Within ML-r2SCAN+rVV10, beryllium fluoride (BeF₂) [Cmcm, orthorhombic] is found to have an effective mass of holes of 4.4 m₀. Within ML-r2SCAN, ZnMgSeO [P3m1, trigonal] (remark: without LO-TO splitting) is found to have a highest Γ-point phonon frequency of 507 cm^-1. Within ML-r2SCAN+rVV10, I-42d AgInTe2(001) on C2/c V2Se9(110) (remark: this method failed a lab check) is found to have an interfacial work of separation of 0.42 J/m^2. Within ML-r2SCAN, Ti₃Ca₂O₈ [C2/m, monoclinic] is found to have an isotropic average of the lattice thermal conductivity tensor at room temperature without isotopic disorder (phonon Boltzmann equation, r2SCAN meta-GGA) of 3.6 W/m·K. Within ML-r2SCAN, amorphous W59Zr41 (remark: a learned potential made the glass) is found to have a per-atom formation energy of 0.29 eV atom⁻¹. the junction between In₀.₆₈₇₅Al₀.₀₆₂₅Ga₀.₂₅As and Hg₀.₀₆₂₅Zn₀.₂₅Cd₀.₆₈₇₅S₀.₀₆₂₅Se₀.₉₃₇₅, coherently strained to (001)-oriented InP was studied in ML-HSE06 + spin-orbit coupling (remark: this method failed a lab check), where its conduction-band offset (second layer minus the first layer) equals 0.05 eV. Within ML-r2SCAN+rVV10, FrTl2Fe2NiBr11 [Cc] is found to have an effective mass of holes of 4.2 m₀. V₂Cr₂Ni₃CaO₁₂ [Pn3̄, cubic] was studied in ML-r2SCAN+U, where its formation energy equals -2.14 eV atom⁻¹. Within ML-r2SCAN+rVV10, a (101) slab of silver ferrite (AgFeO₂) [Pnma, orthorhombic] is found to have a valence band maximum below the vacuum level of 4.99 eV. A (0001) slab of ordered Hf₀.₇₅Ti₀.₂₅N [R3̄m, rhombohedral] was studied in ML-r2SCAN, where its r²SCAN adsorption energy of S equals -3.19 eV. Within ML-r2SCAN, Sc on ZnS(001) is found to have a specific interfacial energy of -3.08 J/m^2. Zr2SiO6 [P21/c] was studied in ML-r2SCAN, where its formation energy equals -3.45 eV atom⁻¹.